monoclinic CoP3O9 (Cc)
functional: ML-r²SCAN
remark: without LO-TO splitting
highest-frequency Γ mode without LO–TO splitting: 1292 cm^-1

trigonal NiIn2GeO6 (P-3c1)
functional: ML-r2SCAN+U
estimated E_gap: 2.03 eV

monoclinic Co3O2F4 (P21/c)
functional: ML-r2SCAN+U
remark: without LO-TO splitting
highest-frequency Γ mode without LO–TO splitting: 735 cm^-1

ZrMo2/Si(111) interface
functional: ML-r²SCAN
specific interface energy γi: -0.26 J/m²

AlSb(100)/PbSe(100)
functional: ML-r2SCAN+rVV10 with HSE06 band edges
valence band offset ΔEv (positive if lower in PbSe): 0.42 eV

β-(AlxGa1−x)2O3 (x = 0.375)/β-Al0.5In0.25Ga1.25O3 on β-Al1.5Ga0.5O3(010)
functional: an ML model of a dielectric-dependent hybrid + SOC
remark: this method failed a lab check
valence band offset ΔEv (positive if lower in β-Al0.5In0.25Ga1.25O3): -0.14 eV

a-Se0.54Ge0.24Te0.22
functional: ML-r2SCAN with HSE06's shift
remark: a learned potential made the glass; this method failed a lab check
estimated Tauc gap: 1.27 eV

Fm-3m Al(110) on P21/c MoO2(100), fit 2
functional: ML-r2SCAN+rVV10
remark: this method failed a lab check
work of separation: 1.85 J/m²

orthorhombic MoNi2C2 (Cmcm), (001) surface plane
functional: ML-r²SCAN
E_vac − EF: 4.72 eV

V2Hg5Te13Pd3Pt (P-4m2)
functional: ML-r2SCAN+rVV10
estimated E_gap: 0.00 eV

CdSnP2(101)/AlP(100)
functional: ML-r2SCAN+rVV10 with HSE06 band edges
valence band offset ΔEv (positive if lower in AlP): 0.68 eV

monoclinic Be3TiTaN5 (P21), (010) surface plane
functional: ML-r²SCAN
surface energy: 1.57 J/m²

trigonal Ti18Al3Ni8O16 (P-3m1)
functional: ML-HSE
estimated E_gap: 0.00 eV

K/Ge(111) interface
functional: ML-r2SCAN with HSE06 band edges
remark: this method failed a lab check
Schottky barrier Φn: 0.75 eV

amorphous P2Zr2O9 on GaN
functional: ML-r2SCAN with hybrid band edges
remark: a learned potential made the glass; this method failed a lab check
CBO (P2Zr2O9 minus GaN): 2.83 eV

rhombohedral VO(OH) (R3m), (10-17) surface plane
functional: ML-r2SCAN+U+rVV10
VBM depth below vacuum: 4.62 eV

cubic YVIr2 (F-43m)
functional: ML-r²SCAN
estimated E_gap: 0.00 eV

CaMg2/c-BN(001) interface
functional: ML-r²SCAN
specific interface energy γi: 2.99 J/m²

BaZnO2(0001)/AlGaN2(100) [wurtzite (11-20)] junction
functional: ML-r2SCAN+rVV10
remark: this method failed a lab check
work of separation: 2.41 J/m²

Sr4Al4Zn3InAu8 (I-4m2)
functional: ML-r²SCAN
formation energy: -0.62 eV atom⁻¹

NbIr3(100) deposited on Bi2O2S(110)
functional: ML-r2SCAN+rVV10 with HSE06 band edges
remark: this method failed a lab check
Schottky barrier Φn: -0.34 eV

triclinic NaReSiO6 (P-1), neutral Re vacancy (VRe), Re-rich
functional: ML-r²SCAN
E_form: 11.20 eV

Fe0.57P0.21Nb0.15B0.07 amorphous alloy
functional: ML-r²SCAN
remark: a learned potential made the glass; the modulus is about 15% above a fully relaxed glass's
Young's modulus: 155 GPa

monoclinic CaAg2HfF8 (Cc)
functional: ML-HSE
estimated E_gap: 4.43 eV